Learned estimates of DFT results (not simulated directly):

Calculations on PSn2 (Cmcm) with ML-PBEsol+SOC yield a bulk resistivity at room temperature of 19.2 micro-ohm cm.
Calculations on La3Y2Ir2 (C2/m) with ML-DFT-PBEsol yield a bulk resistivity at room temperature of 95 micro-ohm cm.
Calculations on SnZrTe2 (P6_3/mmc) with ML-DFT (r2SCAN) yield a bulk resistivity at room temperature of 66 micro-ohm cm.
With ML-PBEsol+SOC, we obtain for AgTe (P6_3/mmc) a bulk resistivity at room temperature of 35.1 micro-ohm cm.
Calculations on Mn3Os (P2/m) with ML-DFT (r2SCAN) yield a bulk resistivity at room temperature of 41.3 micro-ohm cm.
With ML-DFT (r2SCAN), we obtain for Ti9Ga2Te2W (I2_12_12_1) a bulk resistivity at room temperature of 166 micro-ohm cm.
With ML-DFT-PBEsol, we obtain for Co2Os3Se4 (P2_1/c) a bulk resistivity at room temperature of 109 micro-ohm cm.
With ML-DFT-PBEsol, we obtain for Y4NiGe8 (Pmm2) a bulk resistivity at room temperature of 33.8 micro-ohm cm.